# Estimates from a network trained on simulations

[ML-r2SCAN with HSE06's shift] amorphous Ta43S33Hf24 oxide (remark: a learned potential made the glass; this method failed a lab check): estimated Tauc gap = 4.87 eV
[ML-r²SCAN] Ba2PdPb (P21/m): estimated bandgap = 0.00 eV
[ML-r²SCAN] CrDyS₄ (101) surface (I4₁/amd): surface energy = 0.39 J/m2
[ML-r2SCAN+rVV10 with HSE06 band edges] Ti(101̄0)/single-layer BiOCl junction (remark: this method failed a lab check): Schottky barrier Φn = 0.38 eV
[ML-HSE06] amorphous Si₀.₅₆Al₀.₃₆Y₀.₀₈O₁.₁₉N₀.₄ (remark: a learned potential made the glass): estimated gap with tail states = 4.62 eV
[ML-r²SCAN] V₃BaNS₄ (101) surface (Pmmn), from the bulk band edges: ionization potential = 4.22 eV
[ML-vdW-DF-cx] Bi₃Ti₃Te₄S₂ (R3̄m): estimated bandgap = 0.00 eV
[ML-r2SCAN+rVV10] Hf(101̄0) on top of tetragonal BaTiO₃(110) (remark: this method failed a lab check): W_sep = 2.50 J/m2
[ML-HSE06] Li₂CuSbMo₅O₁₄ (P2₁/m): estimated bandgap = 1.54 eV
[ML-r²SCAN] Nb (Pm-3n), dilute Al solute: ΔH_sol (elemental solute reference) = -0.90 eV
[ML-r2SCAN+rVV10] amorphous Y₀.₇₈Lu₀.₂₂O₁.₅ (remark: a learned potential made the glass): mass density (ρ) = 5.97 g/cm3
[ML-r²SCAN] Sc₃Ba gate electrode on a-ZrO₂ (remark: a learned potential made the glass): unrelaxed work of adhesion = 3.83 J/m2